Estimates from a network trained on simulations for real and hypothetical materials:

As39S32Ag29 glass
functional: ML-r2SCAN+rVV10
remark: a learned potential made the glass
gravimetric density: 5.43 g/cm3

BiPO4 (001) surface (space group I41/a, tetragonal), from the bulk band edges
functional: ML-DFT-HSE06
ionization potential: 8.27 eV

LiCaBeBr5 (space group C2/c, monoclinic)
functional: ML-DFT-HSE06
estimated band gap E_g: 5.96 eV

Hf4Ta2MnSnN10 (11-2) surface (space group C2/m, monoclinic)
functional: ML-r2SCAN+rVV10
ionization potential: 3.95 eV

Th3Zr2Ag5As5O5 (space group P-1, triclinic)
functional: ML-DFT-HSE06
estimated band gap E_g: 0.48 eV

CaPb2UO6 (space group P21/c)
functional: ML-DFT-r2SCAN
average electron effective mass: 27.5 mₑ

YPt (010) surface (space group Cmcm, orthorhombic)
functional: ML-RPBE
N adsorption energy (RPBE): 0.10 eV

LaMg2ScAl3Au2 (space group P4mm, tetragonal)
functional: ML-DFT-r2SCAN
K_0: 78 GPa